Learned estimates of DFT results for real and hypothetical materials.

Crystal & Functional & Remark & Result \\
\hline
InAlAs (In content 50%)/In$_{0.625}$Al$_{0.375}$As$_{0.6875}$Sb$_{0.3125}$ heterojunction, coherently strained to (001)-oriented GaAs & ML-HSE06 + spin-orbit coupling & this method failed a lab check & hole barrier from the first layer into the second -0.64 eV \\
crystalline Hf3WC4 on amorphous Al2O3 with 4.5 O/nm² between them & ML-r2SCAN & a learned potential made the glass & unrelaxed work of separation 2.74 J/m² \\